Formula; Space group; Method; Remark; Highest optical phonon frequency at Γ [cm^-1]
Al2GeSe; I-42d; ML-r²SCAN+rVV10; without LO-TO splitting; 400